Machine-learning estimates, not calculations

PtGe(101) covered by AuZn(100) was studied in ML-predicted r2SCAN+rVV10, where its separation work equals 2.54 J m⁻².
Within ML-predicted r2SCAN+rVV10, Cs$_{2}$TeCl$_{6}$(100) covered by W$_{2}$B(101) (remark: this method failed a lab check: work of separation) is found to have a separation work of 0.51 J m⁻².
Ba$_{3}$P$_{2}$O$_{8}$(01-15) covered by WS$_{2}$(0001) was studied in ML-predicted r2SCAN+rVV10, where its separation work equals 0.35 J m⁻².
Within ML-predicted r2SCAN+rVV10, Im-3m Fe(100) on Pm-3m NbIr3(111) is found to have a separation work of 4.67 J m⁻².
Within ML-predicted r2SCAN+rVV10, tetragonal Mo5Si3(100) on a hexagonal BaNiO3(11-20) substrate (remark: this method failed a lab check: work of separation) is found to have a separation work of 4 J m⁻².
Within ML-predicted r2SCAN+rVV10, CuPd(110) on a NbC(110) (rock salt structure) substrate (remark: this method has passed no lab check, and failed one on pairs that react) is found to have an ideal work of separation (W$_{sep}$) of 3.68 J m⁻².
Within ML-predicted r2SCAN+rVV10, Fm-3m Co2MnGe(111) on I-42d AgGaSe2(101) (remark: this method failed a lab check: work of separation) is found to have a separation work of 2.05 J m⁻².
Within ML-predicted r2SCAN+rVV10, BaMoO$_{3}$(110) covered by Ti(10-11) is found to have a separation work of 3.3 J m⁻².